| crystal | functional | remark | static dielectric constant |
|---|---|---|---|
| amorphous Te<sub>0.76</sub>Ta<sub>0.24</sub>O<sub>2.12</sub> | ML-r2SCAN | a learned potential made the glass | 23.5 |
| amorphous In<sub>0.47</sub>Ga<sub>0.33</sub>Zn<sub>0.2</sub>O<sub>1.4</sub> | ML-r2SCAN | a learned potential made the glass | 14.2 |
| amorphous Si<sub>0.04</sub>B<sub>0.48</sub>C<sub>0.37</sub>N<sub>0.11</sub> (mass density 2.937 g cm⁻³) | ML-r2SCAN | a learned potential made the glass | 13.3 |
| amorphous Si<sub>0.55</sub>Sr<sub>0.45</sub>O<sub>x</sub>N<sub>y</sub> (N/(N+O) = 0.25) | ML-r2SCAN | a learned potential made the glass | 10.1 |